Formula  Space group  Case  Functional  Remark  Result
CuBr2O6  Cmc21  -  ML-r2SCAN+U+rVV10  -  incompressibility 31.0 GPa
LiPd2Ge  Fm-3m  (110) surface  ML-RPBE  -  ΔE_O (RPBE) 0.70 eV
NbGa4Rh5  P4/mmm  -  ML-r²SCAN  -  rigidity modulus 88 GPa
VTaO5  C2  neutral O vacancy, O-rich limit  ML-HSE06  -  formation enthalpy 3.77 eV
GaNiSm3S7  P2/c  -  ML-r²SCAN  -  electron effective mass 6.3 m_0
YAl5InN7  P63/mmc  -  ML-r²SCAN  -  incompressibility 191 GPa
Al12PdGa3  P4/mmm  -  ML-r²SCAN  -  rigidity modulus 28.2 GPa
Cs2Zn(VO4)2·2H2O  P-1  -  ML-r²SCAN  -  static dielectric constant 7.2
BiTa3P6O24  R3  -  ML-r²SCAN  without LO-TO splitting  highest optical phonon frequency at Γ 1291 cm^-1
Ga7PdCa2(001)  I4/mmm  -  ML-PBEsol  -  surface energy 0.97 J/m2
AuSn4(010)/CdTe(110)  -  -  ML-r2SCAN+rVV10 with HSE06 band edges  this method failed a lab check  Schottky barrier height for electrons 0.45 eV
melt-quenched amorphous (Y2O3)0.653(ZrO2)0.215(SiO2)0.132  -  -  ML-r²SCAN  a learned potential made the glass  DC dielectric constant 18.2
YB-terminated YB2(11−21) covered by Re(0001)  -  -  ML-r2SCAN+rVV10  this method failed a lab check  work of separation 3.78 J/m2
β-In0.25Al0.75GaO3/β-Al1.25In0.5Ga0.25O3 heterostructure, coherently strained to (−201)-oriented β-AlGaO3  -  -  an ML model of a dielectric-dependent hybrid with spin–orbit coupling  this method failed a lab check  barrier height for holes going from β-Al0.75In0.25GaO3 to β-Al1.25In0.5Ga0.25O3 -0.08 eV
layered boron nitride-type BN(0001) covered by Tl(0001)  -  -  ML-r2SCAN+rVV10  this method failed a lab check  work of separation 0.34 J/m2
I-42d AgAlSe2(101) on P21/c Ba2TiO4(001)  -  -  ML-r2SCAN+rVV10 with HSE06 band edges  -  barrier height for holes going from AgAlSe2 to Ba2TiO4 1.20 eV